Surrogate-model predictions

Fd-3m HfMo2(100) on Pm-3m VIr3(110)
functional: estimated r²SCAN+rVV10
work of interfacial separation: 6.09 J m⁻²